These calculated values have been blurred a little, so none is exact.

The approximate HSE06 hybrid DFT data give the complex binding energy (neutral defects, positive if bound) for the Cd-vacancy pair (Cd_Ga–v_Ga) in wurtzite gallium mononitride (remark: Cd_Ga–v_Ga(0) can rearrange into a lower defect; the host may rearrange around Cd_Ga–v_Ga(0); Cd_Ga–v_Ga can rearrange into a lower defect) as 1.40 eV.
Question: For B on Si's site next to C on Si's site in 4H-SiC (P63mc), what is the complex binding energy (neutral defects, positive if bound) in approximate HSE06 hybrid DFT? Answer: about 0.42 eV.
Density functional theory with approximate HSE06 hybrid DFT puts the complex binding energy (neutral defects, positive if bound) for the N-Si pair (N_O–Si_Hf) in monoclinic hafnium(IV) oxide (P2_1/c) at about 0.5 eV.
The approximate HSE06 hybrid DFT data give the complex binding energy (neutral defects, positive if bound) for the Ga-Zr pair (Ga_Al–Zr_Al) in w-aluminium nitride as about 0.26 eV.
